A fitted model's guesses for possibly hypothetical materials (not first-principles results)

Formula  Space group  System  Theory  Remark  Result
Ba2ZrO4(001) (I4/mmm) covered by TiAl3(112) (I4/mmm)  -  -  ML-r2SCAN+rVV10  this method failed a lab check  work of separation 1.04 J m-2
amorphous Si0.32Al0.24Y0.23Sc0.21O1.087N0.382  -  -  an ML model of a learned potential  -  density ρ 3.66 g/cm^3
amorphous As51Sb5Se44 (at.%)  -  -  ML-r2SCAN+D3  a learned potential made the glass  E_form 0.01 eV per atom
YPt2/α-Ga2O3(0001) Schottky junction  -  -  ML-r2SCAN with HSE06 band edges  this method failed a lab check  electron Schottky barrier 0.35 eV
La3In5Te12  Pnma, no. 62  -  ML-r2SCAN  -  isotropic average of the lattice thermal conductivity tensor at 300 K without isotopic disorder (phonon Boltzmann equation, r2SCAN meta-GGA) 0.58 W/m-K
amorphous Ba58N42 (at.%)  -  -  ML-r2SCAN  a learned potential made the glass; the modulus is about 15% above a fully relaxed glass's  E 23.7 GPa
Rb2CoMnBr6  P63mc, no. 186  -  ML-r2SCAN+U+rVV10  -  formation energy per atom -1.41 eV per atom
crystalline W3MoN4/a-HfO2 interface  -  -  ML-r2SCAN  a learned potential made the glass; this method failed a lab check  gate electrode EWF 4.78 eV
Ca5In2O4  Cmce, no. 64  -  ML-r2SCAN  -  αV/3 at 300 K 13.9 ppm/°C
Li4TePd3AuSe3  P31m, no. 157  -  ML-r2SCAN  -  formation energy per atom -0.72 eV per atom
Cs2KP  P63/mmc, no. 194  -  ML-HSE06  -  estimated Eg 0.73 eV
Fe6Pd  Pmmm  -  ML-r2SCAN  -  Drude plasma frequency 5.93 eV
Ba12Pd6In  Im-3, no. 204  (100)-oriented surface  an ML model of the study of adsorption in HSE06 (starting from r2SCAN's structures)  -  HSE06-calculated hydrogen adsorption energy ΔE_H -0.62 eV
Cu(Au) alloy at 800 K  -  -  ML-r2SCAN  -  GB segregation free energy -0.32 eV
Au  Fm-3m  dilute Si solute  ML-r2SCAN  -  dissolution energy from the elemental solute 0.98 eV
K4P2O6·4H2O  P21/c, no. 14  -  ML-r2SCAN+rVV10  -  formation energy per atom -1.72 eV per atom